Estimates, from a fitted model

For each compound: ML-estimated out-of-plane lattice constant [Å]; ML-estimated thermal conductivity [W/(m K)]
NaO6SmTi2 (R-3c, #167) is 14.20, 2.12
Tb0.55Y0.45RhIn5 (P4/mmm, #123) is 8.78, 42.6
HoRu2P2 (I4/mmm) is 9.59, 21.6
Mn5P0.73Si0.27B2 (I4/mcm, #140) is 11.20, 10.2
Ni0.9Rh0.1In3 (P42/mnm, #136) is 6.40, 21.1
BSi2 (I4/mmm, #139) is 8.90, 60
PdSTl (P-62m, #189) is 5.92, 1.55
Cu0.85Mn0.15H5Ba2IN (P6222, #180) is 9.48, 1.30
LiWO2 (R-3m) is 12.06, 14.2
HgLaMnN (P4/nmm, #129) is 10.01, 3.12
Li2MgPb0.75Nb0.25 (P63/mmc, #194) is 7.06, 1.52
As2O3Sm2V2 (I4/mmm, #139) is 14.15, 3.01
Zr2Al0.2Bi0.8C (P63/mmc, #194) is 16.16, 14.4
CePtSb (P-62m, #189) is 5.95, 1.61
CFeTiV (P63/mmc, #194) is 9.54, 24.2
Sr6InN5 (P63/mcm) is 11.19, 2.00
Ba4La2Cu2O9 (P-4n2) is 7.57, 1.81
EuKSe2 (R-3m, #166) is 20.08, 1.93
ErGe5Ir (P4/mmm) is 7.35, 7.8
Ge4Lu5Sc4 (I4/m, #87) is 7.16, 4.95
Sr3Al2TeO9 (I4/m) is 8.21, 4.10
CaNiO10Ti4 (P4/ncc, #130) is 11.30, 2.20
AlWP2O9 (P4/ncc) is 9.28, 4.01
B2FePt3 (P6/mmm, #191) is 4.190, 10.4
BaEuFeCd0.5Hg0.5O5.08 (P4/mmm, #123) is 11.87, 2.66
CrGaGe (P4/nmm) is 6.63, 7.4
CsGaPdF6 (P-31c) is 7.48, 1.76
Pr2Mn15.64Al1.36C1.77 (R-3m) is 9.55, 3.09
CrFeLa3S7 (P63, #173) is 6.36, 1.29
CuK2O6Si2 (R-3m, #166) is 9.74, 3.30
BaH12I4N2O2 (P42/mnm) is 7.38, 0.90
Yb2Mg2Pb (P42/mnm) is 5.14, 15.3